At the ML-r2SCAN level, Nd2W2O9 (P21/c) shows an ε_inf of 4.64.
According to ML-r2SCAN+rVV10, P and In on each other's sites in InP (F-43m) (charge: 0) has an E_f (close antisite pair) of 3.46 eV.
According to ML-r2SCAN, amorphous SiO2/HfO2 with an oxide layer of 75% Sc and 25% W (remark: a learned potential made the glass; this method failed a lab check; the HfO2 is largely crystalline) has a ΔVth of -0.123 V.
According to ML-r2SCAN, the Pd3Ta–amorphous HfSiO4 interface (remark: a learned potential made the glass; this method failed a lab check) has a gate electrode EWF of 4.57 eV.
At the ML-HSE06 level, the (01-1) surface of Fe2Cr3O12 (P-1) (from the bulk band edges) shows a valence band maximum below the vacuum level of 9.26 eV.
According to ML-r2SCAN+U, AlP5H3NO10 (11-20) (P63) has a valence band maximum below the vacuum level of 7.13 eV.
At the ML-r2SCAN level, H-terminated diamond(110) with an YIr overlayer shows an interfacial energy γ of 0.29 J m-2.
According to ML-r2SCAN, Ni4SnMg2F14 (P-1) has a static dielectric constant ε0 of 9.8.